Estimated by a model fitted to DFT

compound; space group; system; theory; remark; result
theta-Al2O3; -; Ga-on-Al substitution with the Ba_Al substitutional defect as its nearest neighbour; ML-estimated HSE06; shallow levels aren't counted; (+1/0) level measured from the valence band maximum 1.1 eV
HfZrO4; Pc; complex of N at an O site and interstitial Cu, an ordered alloy; estimated HSE06; shallow levels aren't counted; +3/+2 level, VBM-referenced 1.48 eV
α-quartz SiO2; -; single As atom replacing O and B on the Si sublattice side by side; ML-predicted HSE06; shallow levels aren't counted; ε(0/-1) − E_V 4.65 eV
silicon; -; substitutional As on the Si sublattice paired with a Mn_i interstitial; estimated HSE06; shallow levels aren't counted; transition level above valence band (+2/+1) 0.58 eV
wurtzite GaN; -; nearest-neighbour configuration of one Nb atom in place of a host Ga atom and Nb at a site normally held by Ga; ML-HSE06; shallow levels aren't counted; location of ε(+2/+1) above the valence band edge 2.16 eV
rock-salt MgO; -; nearest-neighbour configuration of a single Cu interstitial and a single Fe atom replacing Mg; ML-HSE06; shallow levels aren't counted; transition level above valence band (+2/+1) 2.74 eV
HfO2; Pca21; nearest-neighbour pair of one O atom in an interstitial position and the Fe_i defect; surrogate HSE06; shallow levels aren't counted; position of the +2/+1 level above the VBM 1.9 eV